Estimated by a model fitted to DFT

tetragonal AgInSe$_2$(110) covered by orthorhombic ThSe$_2$(101) by ML-r2SCAN+rVV10 -> ideal work of separation (W$_{sep}$) 0.55 J/m²
cubic Co$_2$MnSi(111) covered by cubic CuAu$_3$(100) by ML-r2SCAN+rVV10 -> ideal work of separation (W$_{sep}$) 3.34 J/m²
hexagonal Co(0001) covered by hexagonal Mg(0001) by ML-r2SCAN+rVV10 -> ideal work of separation (W$_{sep}$) 2.57 J/m²
hexagonal Zn(0001) covered by cubic ScAl$_3$(111) by ML-r2SCAN+rVV10 -> ideal work of separation (W$_{sep}$) 1.64 J/m²
monoclinic Ta$_2$O$_5$(111) covered by TiSi$_2$(010) [Cmcm] by ML-r2SCAN+rVV10 (remark: this method failed a lab check: work of separation) -> ideal work of separation (W$_{sep}$) 1.86 J/m²
cubic NaCl(110) covered by cubic Ca(110) by ML-r2SCAN+rVV10 (remark: this method failed a lab check: work of separation) -> ideal work of separation (W$_{sep}$) 0.75 J/m²
cubic SrCl$_2$(111) covered by trigonal GaPO$_4$(0001) by ML-r2SCAN+rVV10 -> ideal work of separation (W$_{sep}$) 1.14 J/m²
W(100) [Pm$\bar{3}$n] covered by cubic CoAl(100) by ML-r2SCAN+rVV10 -> ideal work of separation (W$_{sep}$) 6.21 J/m²